Estimates, from a fitted model

For each compound: ML-estimated elastic modulus [GPa]; ML-estimated thermal conductivity k [W/mK]; ML-estimated linear thermal expansivity [10⁻⁶/K]
FeNiC, 213 11.5 10.2
TiNb4CIr4, 310 9.0 7.3
Li0.3Mo0.7C, 344 27.8 8.6
Ru3C2 [Pnma], 331 20.4 7.8
ZrVHfTaNbAg5, 140 14.2 10.9
Ga5V6Al, 206 5.3 11.1
RuPt4Sn3, 142 16.2 10.5
RuGe2, 221 6.1 10.5
MnMgNi2, 127 51 15.0
Ho2Se3, 73 1.98 10.4
CdCo, 109 24.3 15.9
H5SC4N2, 14.5 3.16 27.8
TiAl2Au, 159 23.2 12.7
Mo0.94W0.06C, 563 80 4.9
Ta4Ga2Ru, 258 10.1 7.7
Mn0.95Nb0.05N0.97 [Fm-3m], 261 19.2 10.6
Hf2Cr [P6222], 119 7.3 9.4
MoTaV, 185 47.7 6.7
ErTaO2, 225 16.5 8.3
Sc2N, 171 25.0 9.4
Hf0.6Nb0.4B2 [P6/mmm], 554 94 6.0
VPd, 237 36.2 9.9
Ta0.0363Ga0.45Fe0.22Ni0.2937, 184 10.8 13.5
Ti2AlC0.2N0.8 [P63/mmc], 284 26.7 8.6